Estimated by a model fitted to DFT

Crystal & Functional & Remark & Interfacial work of separation [J/m2] \\
\hline
TaS$_{2}$(0001)/Pt$_{2}$Te$_{3}$(0001) interface & ML-r2SCAN+rVV10 & - & 0.38 \\
ErMg(110)/ZrGe$_{2}$(001) interface & ML-r2SCAN+rVV10 & - & 2.59 \\
δ-NbN(100)/BP(110) interface & ML-r2SCAN+rVV10 & this method failed a lab check: work of separation & 1.96 \\
Ta$_{3}$AlC$_{2}$(0001)/6H SiC(0001)B interface & ML-r2SCAN+rVV10 & this method failed a lab check: work of separation & 5.61 \\
SrBi$_{2}$O$_{4}$(100)/LiBr(110) interface & ML-r2SCAN+rVV10 & - & 0.31 \\
Pmc21 AlGaN2(010) [wurtzite (10-10)] on Pna21 MgGeN2(100) & ML-r2SCAN+rVV10 & - & 3.75 \\
Fm-3m KCl(100) on P212121 BeO2H2(001) & ML-r2SCAN+rVV10 & - & 0.41 \\
Cmcm Pd3Te2(010) on P4/nmm LaSF(001) & ML-r2SCAN+rVV10 & this method failed a lab check: work of separation & 1.06 \\